The following values are all machine-learning estimates of the named functional's results, rather than calculations or measurements. Some random noise has been added.

Here the binding energy of the complex for neutral defects (> 0 is attractive) for La at the Cu position next to Sb at the O position (La_Cu–Sb_O) in red copper oxide (Pn-3m) is given by ML-estimated DFT-HSE06 as 0.6 eV.
Our ML-estimated DFT-HSE06 estimate of the binding energy (positive if they attract) (between neutral defects) for Re on Ge's site next to Si on Ge's site in diamond-cubic Ge (Fd-3m) is 0.1 eV.
Property: relaxed work of adhesion; system: Pd (001) deposited over 9.8 atoms/nm² of sulfur on Al2O3 (11-20) (corundum type) (remark: not checked against measurements); ML-estimated DFT-r2SCAN value: about 0.1 J/m².
ML-estimated r²SCAN+rVV10 predicts the work of separation (relaxed, with the impurity staying on whichever surface gives the lower energy) for the Ag (111)-on-rutile-structured OsO2 (101) interface carrying 3.1e14 manganese atoms per square centimetre (remark: this method has passed no lab check, and failed one on pairs that react) to be 1.6 J/m².
The ML-estimated DFT-HSE06 value of the complex binding energy for neutral defects (energy cost of separating the pair) for Ta on Cu's site next to interstitial Zr in Cu2O (Pn-3m) is about 1.5 eV.
